A fitted model's guesses for known or invented materials

Q: What does an ML model of a learned potential give for a-As0.09Sb0.18Te0.73?
A: The mass density ρm is 5.95 g/cm³.

Task: estimate the ML model of a learned potential result for a-Si0.62Mg0.34Y0.04O1.64.
Answer: mass density ρm 2.58 g/cm³

Q: What does an ML model of a learned potential give for a-Si0.22Sb0.06S0.72?
A: The mass density ρm is 2.00 g/cm³.

Q: What does an ML model of a learned potential give for a-As0.58S0.42?
A: The mass density ρm is 3.42 g/cm³.

Task: estimate the ML model of a learned potential result for amorphous silicon strontium tantalum oxynitride (Sr/(Si+Sr+Ta) = 0.37, Ta/(Si+Sr+Ta) = 0.14, N/(N+O) = 0.14).
Answer: mass density ρm 4.15 g/cm³

Task: estimate the ML model of a learned potential result for a-Sr0.67Ta0.19Si0.14O1.42.
Answer: mass density ρm 4.93 g/cm³

Task: estimate the ML model of a learned potential result for a-Cu0.05Si0.08As0.41Te0.06Se0.4.
Answer: mass density ρm 4.20 g/cm³

Q: What does an ML model of a learned potential give for amorphous La/Mg/Ti-doped SiO2 (8 cation % La, 7 cation % Mg and 7 cation % Ti)?
A: The mass density ρm is 2.59 g/cm³.

Task: estimate the ML model of a learned potential result for amorphous Sb66Al24Y10 oxide.
Answer: mass density ρm 4.33 g/cm³

Q: What does an ML model of a learned potential give for a-Ti0.78Sc0.22O1.89?
A: The mass density ρm is 4.29 g/cm³.

Q: What does an ML model of a learned potential give for amorphous Si56Y33Al11 oxide?
A: The mass density ρm is 3.31 g/cm³.

Task: estimate the ML model of a learned potential result for amorphous silicon tantalum oxynitride (Ta/(Si+Ta) = 0.26, N/(N+O) = 0.4).
Answer: mass density ρm 4.17 g/cm³

Task: estimate the ML model of a learned potential result for a-Ge0.43Sb0.12Se0.45.
Answer: mass density ρm 4.85 g/cm³

Q: What does an ML model of a learned potential give for a-Ga0.2Ge0.22Te0.58?
A: The mass density ρm is 5.21 g/cm³.

Q: What does an ML model of a learned potential give for amorphous silicon yttrium oxynitride (Y/(Si+Y) = 0.19, N/(N+O) = 0.12)?
A: The mass density ρm is 2.88 g/cm³.

Task: estimate the ML model of a learned potential result for amorphous yttrium silicon oxynitride (Si/(Y+Si) = 0.47, N/(N+O) = 0.37).
Answer: mass density ρm 4.23 g/cm³